{"compound": "In0.25Al0.75As0.1875P0.8125/AlAs heterojunction (substrate: InP(001))", "method": "ML-HSE06 with spin–orbit coupling", "remark": "this method failed a lab check", "electron barrier from the first layer into the second [eV]": 0.13}
{"compound": "Zn0.4375Cd0.5625Se/InP on InP(001)", "method": "ML-HSE06 with spin–orbit coupling", "remark": "this method failed a lab check", "electron barrier from the first layer into the second [eV]": 0.07}
{"compound": "GaAs0.25Sb0.75/Hg0.3125Mg0.6875Se0.1875Te0.8125 on GaSb(001)", "method": "ML-HSE06 with spin–orbit coupling", "remark": "this method failed a lab check", "electron barrier from the first layer into the second [eV]": 0.31}
{"compound": "ZnSTe (31.25% Te)/Hg0.125Cd0.3125Mg0.5625Se heterojunction (substrate: GaAs(110))", "method": "ML-HSE06 with spin–orbit coupling", "remark": "this method failed a lab check", "electron barrier from the first layer into the second [eV]": -0.34}